Formula; Symmetry; Theory; A^U
NbH3C2O2Cl2; P21; ML-r²SCAN+rVV10; 2.25
strontium palladium nickel silicide Sr2Pd3NiSi4; P-4m2; ML-r²SCAN; 0.75
AsO8S2Tl; R-3; ML-r²SCAN; 1.11
lutetium manganese boride LuMnB4; Immm; ML-r²SCAN; 0.165
Ba4Ca8Mg3Ni4Ti; P4/mmm; ML-r²SCAN; 0.35
Sr-Pd-Au-In compound Sr2PdAuIn4; Amm2; ML-r²SCAN; 0.86
Ag8Mn; I4/mmm; ML-r²SCAN; 1.52
La-Mg compound LaMg; Pm-3m; ML-r²SCAN; 2.9
C15H17N3O; P1; ML-r²SCAN+U; 3.1
NPZr3; Cmcm; ML-r²SCAN; 0.261
Pb2YHgTe4; P63mc; ML-r²SCAN+rVV10; 0.52
Ca-Y-Al-Ir compound Ca29Y3Al8Ir4; P2/m; ML-r²SCAN; 0.39
ordered MgTe0.75Se0.25; P1; ML-r²SCAN; 0.72
ScMgNi; P-62m; ML-r²SCAN; 1.96
Sc-Pd-In compound Sc4PdIn3; P4/mmm; ML-r²SCAN; 1.47
LiHfGe; P4/nmm; ML-r²SCAN; 0.64